ML-DFT-r2SCAN gives amorphous La₂O₃-SiO₂-Sc₂O₃ (molar ratio 43:43.8:13.3) (remark: a learned potential made the glass) a predicted gap with tail states of 4.31 eV.

ML-DFT-r2SCAN gives amorphous Si₀.₄₂Ta₀.₃₆La₀.₂₂O₁.₁₅N₀.₆₂ (remark: a learned potential made the glass) a predicted gap with tail states of 2.75 eV.

ML-DFT-HSE06 gives amorphous Se₄₄Ge₂₄As₂₀Te₁₂ (remark: a learned potential made the glass) a predicted gap without tail states of 1.85 eV.

ML-DFT-HSE06 gives amorphous As₅₇Se₄₃ (remark: a learned potential made the glass) a predicted gap without tail states of 2.00 eV.

ML-DFT-HSE06 gives amorphous Sb₁₀Se₉₀ (remark: a learned potential made the glass) a predicted gap without tail states of 1.87 eV.

ML-DFT-HSE06 predicts that amorphous S79La21 oxynitride with 30% N (remark: a learned potential made the glass) has a predicted gap with tail states of 4.18 eV.

ML-DFT-r2SCAN gives amorphous Si₀.₆₃Ta₀.₂La₀.₁₁Ti₀.₀₆O₁.₅₁N₀.₃₅ (remark: a learned potential made the glass) a predicted gap with tail states of 2.63 eV.

ML-DFT-HSE06 predicts that amorphous Sb7Ge13Te71S9 (remark: a learned potential made the glass) has a predicted gap without tail states of 1.30 eV.

ML-DFT-HSE06 gives amorphous La₂O₃-Al₂O₃-GeO₂ (molar ratio 44.7:30.7:24.6) (remark: a learned potential made the glass) a predicted gap with tail states of 5.14 eV.

ML-DFT-HSE06 predicts that amorphous Sb97Ti3 oxide (remark: a learned potential made the glass) has a predicted gap with tail states of 3.41 eV.

ML-DFT-r2SCAN predicts that amorphous As88Sc12 oxynitride with 19% N (remark: a learned potential made the glass) has a predicted gap with tail states of 2.70 eV.

ML-DFT-HSE06 predicts that amorphous Sb37Si15S22Te26 (remark: a learned potential made the glass) has a predicted gap without tail states of 1.65 eV.

ML-DFT-r2SCAN gives amorphous Y₀.₈Si₀.₂O₁.₃₁N₀.₂ (remark: a learned potential made the glass) a predicted gap with tail states of 3.40 eV.

ML-DFT-r2SCAN gives amorphous Al₂O₃-MgO-La₂O₃-SiO₂ (molar ratio 32.6:52.5:9.2:5.7) (remark: a learned potential made the glass) a predicted gap with tail states of 3.91 eV.

ML-DFT-HSE06 gives amorphous Te₇₂Ge₁₇Sb₁₁ (remark: a learned potential made the glass) a predicted gap without tail states of 1.20 eV.

ML-DFT-r2SCAN predicts that amorphous S93Mg7 oxynitride with 15% N (remark: a learned potential made the glass) has a predicted gap with tail states of 3.39 eV.

ML-DFT-r2SCAN predicts that amorphous La₀.₅₁Ge₀.₄Ti₀.₀₉O₀.₈₇N₀.₅₈ (remark: a learned potential made the glass) has a predicted gap with tail states of 2.70 eV.

ML-DFT-HSE06 predicts that amorphous SiO₂-doped TiO₂ (23 mol% SiO₂) (remark: a learned potential made the glass) has a predicted gap with tail states of 4.00 eV.

ML-DFT-HSE06 predicts that amorphous Se₄₃As₂₂Sb₁₉Si₁₆ (remark: a learned potential made the glass) has a predicted gap without tail states of 1.96 eV.

ML-r²SCAN+D3 predicts that amorphous As19Ta13S68 (remark: a learned potential made the glass) has a predicted gap without tail states of 1.86 eV.

ML-DFT-HSE06 gives amorphous Te₃₁Se₂₉Ge₂₃As₁₇ (remark: a learned potential made the glass) a predicted gap without tail states of 1.63 eV.

ML-DFT-HSE06 predicts that amorphous Se₇₁As₁₄S₁₀Ga₅ (remark: a learned potential made the glass) has a predicted gap without tail states of 2.07 eV.

ML-r²SCAN+D3 gives amorphous Ge19As10Se71 (remark: a learned potential made the glass) a predicted gap without tail states of 1.79 eV.

ML-DFT-r2SCAN predicts that amorphous Sc₂O₃-MgO-Y₂O₃ (molar ratio 47.6:38.7:13.7) (remark: a learned potential made the glass) has a predicted gap with tail states of 3.94 eV.

ML-r²SCAN+D3 predicts that amorphous Te₇₁Ge₁₄Se₁₁As₄ (remark: a learned potential made the glass) has a predicted gap without tail states of 1.01 eV.

ML-DFT-r2SCAN gives amorphous Ta₂O₅-SiO₂-Al₂O₃ (molar ratio 46:38.7:15.3) (remark: a learned potential made the glass) a predicted gap with tail states of 3.73 eV.

ML-DFT-HSE06 predicts that amorphous Te₆₉Si₁₁Ge₁₀As₁₀ (remark: a learned potential made the glass) has a predicted gap without tail states of 1.39 eV.

ML-DFT-HSE06 predicts that amorphous As64La36 oxide (remark: a learned potential made the glass) has a predicted gap with tail states of 4.85 eV.

ML-DFT-HSE06 gives amorphous Si44Y34Ta16Ti6 oxynitride with 40% N (remark: a learned potential made the glass) a predicted gap with tail states of 3.53 eV.

ML-DFT-r2SCAN predicts that amorphous TiO₂-SiO₂-Sc₂O₃-SrO (molar ratio 65.2:22.5:7:5.3) (remark: a learned potential made the glass) has a predicted gap with tail states of 3.04 eV.

ML-DFT-r2SCAN gives amorphous S68Sc32 oxynitride with 20% N (remark: a learned potential made the glass) a predicted gap with tail states of 3.09 eV.

ML-DFT-HSE06 gives amorphous La₂O₃-Al₂O₃-SiO₂ (molar ratio 32:28:40) (remark: a learned potential made the glass) a predicted gap with tail states of 5.48 eV.